NiO₁₀P₂Ti₂ (P2₁/c, #14) | ML-r2SCAN+U (remark: without LO-TO splitting) | ω_max(Γ): 1152 1/cm